1. RbYS2(11-20) covered by Sr4P2O(001): ML-r²SCAN+rVV10 with HSE06 band edges valence band offset ΔEv (positive if lower in the substrate) 1.55 eV
2. BaSnO3(100) covered by CaF2(111): ML-r²SCAN+rVV10 with HSE06 band edges valence band offset ΔEv (positive if lower in the substrate) -2.93 eV
3. C2221 Y3TaO7(100) on R-3m Ba3V2O8(01-15): ML-r²SCAN+rVV10 with HSE06 band edges valence band offset ΔEv (positive if lower in the substrate) 0.99 eV
4. GaSb(100) covered by CaCN2(01-12): ML-r²SCAN+rVV10 with HSE06 band edges valence band offset ΔEv (positive if lower in the substrate) -2.60 eV
5. P21/c ZnAs2(100) on R-3c Ga2O3(01-12): ML-r²SCAN+rVV10 with HSE06 band edges valence band offset ΔEv (positive if lower in the substrate) 3.61 eV
6. GeSb2Te4(0001) covered by Dy2O3(110): ML-r²SCAN+rVV10 with HSE06 band edges (remark: 4f levels left out) valence band offset ΔEv (positive if lower in the substrate) -1.79 eV
7. Hf2N2S(0001) covered by NaHoS2(10-14): ML-r²SCAN+rVV10 with HSE06 band edges (remark: 4f levels left out) valence band offset ΔEv (positive if lower in the substrate) -0.71 eV
8. AlP(110) covered by RbNdS2(10-14): ML-r²SCAN+rVV10 with HSE06 band edges (remark: 4f levels left out) valence band offset ΔEv (positive if lower in the substrate) -0.54 eV